Estimates for ideal, clean interfaces

[surrogate r2SCAN+rVV10] Nb3Pt (111) grown on DyH2 (111): work of separation = 2.81 J/m²
[surrogate r2SCAN+rVV10] Ni2Si (101) grown on Si (110) (remark: this method failed a lab check: work of separation): work of separation = 3.22 J/m²
[surrogate r2SCAN+rVV10] CuPd(110) on Pb-ended PbTiO3(100) (tetragonal perovskite structure) (remark: this method failed a lab check: a work of adhesion's change between two substrates): work of separation = 1.15 J/m²
[surrogate r2SCAN+rVV10] Ir (111) deposited on Al-ended 211 MAX-type V2AlC (0001) (remark: this method has passed no lab check, and failed one on pairs that react): work of separation = 5.01 J/m²
[surrogate r2SCAN+rVV10] In (101) deposited on anti-CdI2-type Nb2C (01−12) (remark: this method has passed no lab check, and failed one on pairs that react): work of separation = 2.62 J/m²
[surrogate r2SCAN+rVV10] NbTe2 (20-1) grown on RbLaO2 (0001) (remark: this method failed a lab check: work of separation): work of separation = 0.38 J/m²
[surrogate r2SCAN+rVV10] V3Si (111) grown on LaSb (100): work of separation = 2.11 J/m²
[surrogate r2SCAN+rVV10] Ge2ON2 (010) grown on MgV2O6 (10-1): work of separation = 1.1 J/m²
[surrogate r2SCAN+rVV10] NbAu2 (10-10) grown on Ba3SnO (110): work of separation = 1.74 J/m²
[surrogate r2SCAN+rVV10] P-3m1 ZrTe2(0001) on Pmn21 Ag3PSe4(010) (remark: this method failed a lab check: work of separation): work of separation = 0.29 J/m²
[surrogate r2SCAN+rVV10] Nb3Au (111) grown on KLaO2 (0001) (remark: this method failed a lab check: work of separation): work of separation = 0.5 J/m²
[surrogate r2SCAN+rVV10] Pt (111) grown on Ba3V2O8 (0001) (remark: this method failed a lab check: work of separation): work of separation = 0.58 J/m²
[surrogate r2SCAN+rVV10] TmMg (100) grown on ZnSiN2 (100) (remark: this method failed a lab check: work of separation): work of separation = 2.97 J/m²
[surrogate r2SCAN+rVV10] SnWO4 (010) grown on TiO2 (101) (I4_1/amd): work of separation = 0.37 J/m²
[surrogate r2SCAN+rVV10] SrUO4 (01-12) grown on Bi2O2Te (101): work of separation = 0.63 J/m²
[surrogate r2SCAN+rVV10] FeSe2 (010) grown on rhombohedral CuAlO2 (01-12): work of separation = 0.47 J/m²